Machine-learning estimates, not calculations

Calculations on a nickel–fluorine defect pair (Ni_i–F_N) in α-GaN with surrogate DFT-HSE06 yield an association energy (> 0 is attractive) for E_F at the VBM of -2.02 eV.

Calculations on C on Si's site next to interstitial Mn in diamond cubic Si [Fd-3m] with estimated DFT-HSE06 yield an association energy (> 0 is attractive) for neutral defects of 0.19 eV.

With ML-DFT-HSE06, we obtain for interstitial Na next to interstitial O in bixbyite In2O3 [Ia-3] an association energy (> 0 is attractive) for Na_i^• + O_i′′ ⇌ (Na_i-O_i)′ of 1.2 eV.

With ML-estimated DFT-HSE06, we obtain for interstitial K next to interstitial Na in Si2N2O [Cmc21] an association energy (> 0 is attractive) for neutral defects of 2.94 eV.

With ML-DFT-HSE06, we obtain for Ga on Al's site next to P on Al's site in wurtzite AlN [P63mc] an association energy (> 0 is attractive) for E_F at midgap of 0.01 eV.

Calculations on a sodium–molybdenum defect pair (Na_Al–Mo_Al) in alpha-Al2O3 with ML-estimated DFT-HSE06 yield an association energy (> 0 is attractive) for Mo_Al^••• + Na_Al′ ⇌ (Mo_Al-Na_Al)^•• of 1.76 eV.

With ML-predicted DFT-HSE06, we obtain for a silicon–magnesium defect pair (Si_In–Mg_Zn) in InGaZnO4 [No. 10] (ordered alloy) an association energy (> 0 is attractive) for Mg_Zn^× + Si_In^• ⇌ (Mg_Zn-Si_In)^• of 0.08 eV.

With ML-estimated DFT-HSE06, we obtain for a fluorine–copper defect pair (F_i–Cu_i) in m-HfO2 an association energy (> 0 is attractive) for Cu_i^•• + F_i′ ⇌ (Cu_i-F_i)^• of 0.86 eV.